Machine-learning estimates, not calculations

Compound & Functional & Work per unit area to separate the interface into two free surfaces [J/m2] \\
\hline
Cmcm CaAg (010)/Pbcn W$_2$C (010) interface & surrogate r²SCAN+rVV10 & 2.44 \\